Surrogate-model predictions

Interstitial Li adjacent to a single In atom replacing Ge in rutile GeO2 was studied in ML-estimated HSE06, where its neutral binding energy equals 3.9 eV.

Within ML-predicted HSE06, a complex of Ti at a La site and a Co atom at an interstitial site in rhombohedral LaAlO3 (space group R-3c) is found to have a binding energy (positive if they attract) (Ti_La(+1) + Co_i(+3) → Ti_La–Co_i(+4)) of 0.55 eV.